Neural-network predictions for materials that may not exist (not first-principles results):

Task: estimate the ML-r2SCAN result for Rh<sub>6</sub>Ru<sub>8</sub>Ni<sub>12</sub>Nb<sub>9</sub>Mg<sub>3</sub> (P-3m1).
Answer: modulus of rigidity (G) 94 GPa